## Ag3Bi3TiS8 [P21212]
ML-DFT (r2SCAN) results
ε0 − ε∞: 57

## Cr6 Dy1 Ge6 [No. 191]
ML-DFT (r2SCAN) results
reflectance at 633 nm: 50.0 %

## Ni2PdPtIO [Pmma]
ML-DFT (r2SCAN) results
⟨ε2^inter⟩ (800–2500 nm): 23.6

## Cu1 La1 S1 Se1 [No. 14], at 300 K
ML-DFT (r2SCAN) results
κL: 1.42 W m-1 K-1